Machine-learning estimates for known or invented materials:

ML-r2SCAN run on orthorhombic Sc6LaRu5 (Immm, no. 71) finished: minimum unscreened plasma energy over polarizations = 3.48 eV
ML-r2SCAN run on tetragonal ScCoSb2Te2 (P4mm, no. 99) finished: visible light transmittance of a 10 nm film = 23.2 %
ML-r2SCAN run on tetragonal SrLa2In2O7 (P4_2/mnm, no. 136), at 300 kelvin finished: percentage contribution of tunneling to thermal conductivity = 29.4
ML-r2SCAN run on orthorhombic ScRuGa4 (Cmcm, no. 63) finished: ε2^inter(0.75 eV) = 48.5
ML-r2SCAN+rVV10 run on tetragonal Ba2Zn (I4/mmm, no. 139) finished: imaginary permittivity ε″ at 633 nm = 9.7
ML-r2SCAN+rVV10 with HSE06 band edges run on triclinic Ba2Se2S3O3 (P-1, no. 2), P atom occupying a S lattice site, defect formation energy minimized over growth conditions (remark: further charges may be stable) finished: formation energy (charge +1, Fermi level at VBM) = 2.68 eV
ML-r2SCAN run on Sr4Nb2O9 (P-3c1), at 300 K finished: median mean free path of heat-carrying phonons = 19.6 nm
ML-r2SCAN run on trigonal SrMgCrGeH3 (P-3m1, no. 164) finished: bulk modulus = 54 GPa
ML-r2SCAN+rVV10 run on orthorhombic Ba2Nb2O7(101) (Imma, no. 74), from the bulk band edges finished: electron affinity (EA) = 2.68 eV
ML-r2SCAN run on LiZrAuN (Cmcm) finished: Debye sound velocity vD = 2.93 km s⁻¹
ML-r2SCAN run on trigonal LaZrBO5 (P3_121, no. 152) finished: effective mass of holes in the a–b plane = 4.5 m_e
ML-r2SCAN run on MgSc2C2 (C2/m) finished: reflectance at 633 nm = 39.8 %
ML-r2SCAN+SOC run on monoclinic SnGe2Te6 (C2/c, no. 15) finished: linear spin-splitting coefficient for holes = 0.0000 eV Å
ML-r2SCAN run on Th4C2TeS (P-6m2) finished: density of states at the Fermi level = 0.458 per eV per atom
ML-HSE06 run on monoclinic Cs2Te5 (C2/m, no. 12) finished: bandgap calculated with spin–orbit coupling (SOC) = 0.86 eV
ML-r2SCAN run on Sc4VSSe2 (Pmma) finished: ε2^inter(1 eV) = 20.3